Surrogate-model predictions

Compound; Method; Remark; Work of separation [J m-2]
NbPd3 (112) (I4/mmm)/MoS2 (0001) (R3m) interface; estimated r²SCAN+rVV10; this method failed a lab check: work of separation; 1.24
Pnma PdSi(101) on Pm-3m Ti3AlC(100); estimated r²SCAN+rVV10; -; 3.11
Li2PdO2 (001) (Immm)/Mg3Nb6O11 (10-10) (P-3m1) interface; estimated r²SCAN+rVV10; -; 1.39
ScSi (001) (Cmcm)/Bi2O2Se (101) (I4/mmm) interface; estimated r²SCAN+rVV10; this method failed a lab check: work of separation; 1.27
Cu2ZnGeTe4 (001) (I-4)/BaZrO3 (100) (Pm-3m) interface; estimated r²SCAN+rVV10; -; 1.1
Fd-3m ZrMo2(111) on Fm-3m Rh(111); estimated r²SCAN+rVV10; -; 5.9
InTaO4 (010) (P2/c)/VFeSb (110) (F-43m) interface; estimated r²SCAN+rVV10; -; 1.51
Pm-3m YZn(111) on Pm-3m CsBr(100); estimated r²SCAN+rVV10; this method failed a lab check: work of separation; 0.54